ML estimates for possibly hypothetical materials (not first-principles results):

crystal & symmetry & theory & vibrational Helmholtz free energy at 1000 K [meV/atom] \\
\hline
rhombohedral Ba$_{4}$O$_{3}$F$_{2}$ & R$\bar{3}$ & ML-r²SCAN & -407 \\
LiEuMoS4 & I41/acd & ML-r²SCAN & -353 \\
orthorhombic BeO$_{4}$N$_{2}$H$_{4}$Cl$_{2}$ & Imma & ML-r2SCAN+rVV10 & -59 \\
orthorhombic Ag$_{3}$KO$_{2}$ & Ibam & ML-r²SCAN & -412 \\
monoclinic SrSeO$_{3}$ & P2$_{1}$/c & ML-r²SCAN & -271 \\
tetragonal Co$_{5}$V$_{4}$As$_{5}$ & I$\bar{4}$ & ML-r²SCAN & -292 \\
monoclinic CuAs$_{2}$ & P2$_{1}$/c & ML-r²SCAN & -409 \\
orthorhombic Ga$_{2}$Ca$_{5}$P$_{6}$ & Pbam & ML-r²SCAN & -334 \\